# Machine-learning estimates (not simulated directly)

TiAlB (space group Cmcm) by ML-DFT-r2SCAN => E_form -0.7 eV/atom